Estimated by a model fitted to DFT

Crystal; Theory; Remark; Work of separation [J/m²]
hexagonal NbN (101̄0) grown on tetragonal Ga₂Te₅ (101); estimated r²SCAN+rVV10; this method failed a lab check: work of separation; 0.35
rhombohedral RbYS₂ (101̄4) grown on orthorhombic As₂O₅ (100); estimated r²SCAN+rVV10; -; 1.48